Compound, Symmetry, System, Method, Remark, Result
amorphous Zr0.42Hf0.29Al0.29O0.742N0.742, -, -, ML-r²SCAN, a learned potential made the glass, static dielectric constant 22.6
amorphous Hf78H22 (ρ = 1.887 g/cm³), -, -, ML-r2SCAN+rVV10, a learned potential made the glass, ΔEf -0.11 eV atom⁻¹
amorphous Al51Hf32Co17, -, -, ML-r²SCAN, a learned potential made the glass, density 8.26 g cm⁻³
Hf2Ti3Ir, P63/mmc, -, ML-r²SCAN, -, bulk modulus 142 GPa
SrCa5Se6, C2/m, -, ML-HSE06, -, optical dielectric constant 4.92
Ti19GaCu2Sn15, Cmm2, (023) surface, ML-r²SCAN, -, surface formation energy 1.41 J/m^2
Cs2Th2S5, Cmce, at 300 K, ML-r2SCAN+rVV10, -, isotope-pure lattice thermal conductivity (LTC) 1.52 W m-1 K-1
Ca3TeSe2, Immm, lanthanum substitutional on calcium, ML-HSE06, further charges may be stable, transition level ε(0/+) measured from the VBM 2.46 eV
ScSi on InAs(001), -, -, ML-r²SCAN, -, γ_int -0.23 J/m^2
Y2HfO5, P21/c, -, ML-HSEsol, -, E_f -3.76 eV atom⁻¹
MoC (molybdenum monocarbide), R-3, -, ML-r²SCAN, -, average linear thermal expansion coefficient at 300 K 4.3 ppm/°C
amorphous 26.8Al2O3·26In2O3·37.4SnO2·9.8Ga2O3, -, -, ML-r2SCAN+rVV10, a learned potential made the glass, E-modulus 125 GPa
amorphous Ge94Al6 oxynitride with 28% N, -, -, ML-r2SCAN+rVV10, a learned potential made the glass, density 4.20 g cm⁻³
amorphous Nb0.8Zr0.2O2.4/4H-SiC heterojunction, -, -, ML-r2SCAN with hybrid band edges, a learned potential made the glass; this method failed a lab check, conduction band offset (insulator relative to the semiconductor) -0.16 eV
PrCu4Ga8, I4/mmm, -, ML-r²SCAN, -, room-temperature resistivity 20.5 uOhm cm
amorphous As40Sr40Y20 oxide, -, -, ML-HSE06, a learned potential made the glass, estimated band gap including tail states 4.76 eV
a-SiO2/a-HfO2 interface with W–Gd oxide interlayer (cation ratio 75:25), -, -, ML-r²SCAN, a learned potential made the glass; this method failed a lab check; the HfO2 is largely crystalline, Vt shift -0.224 V
CaS(100)/Ba2NF(0001), -, -, ML-r2SCAN+rVV10 with HSE06 band edges, -, valence band offset (film relative to the substrate) -1.82 eV
Fm-3m Au(111) on Pnma LaScO3(001), -, -, ML-r2SCAN+rVV10, this method failed a lab check, work per unit area to separate the interface into two free surfaces 1.00 J/m^2
Sr4Zr6Bi2O5, P4/mmm, "migration of the oxygen vacancy, path: the easiest", ML-r2SCAN on a learned potential's paths, -, Em 2.05 eV
YPt3 contact to 4H-SiC(0001), -, -, ML-r²SCAN, -, γ_int 1.04 J/m^2
Sr2CeN2, R-3m, -, ML-r2SCAN+rVV10, -, E_f -1.12 eV atom⁻¹
TaFe, Cmcm, (100) surface, ML-PBEsol, -, electron work function 4.23 eV
Ca2Al(CN2)2N, P3, -, ML-r²SCAN, -, E_f -0.94 eV atom⁻¹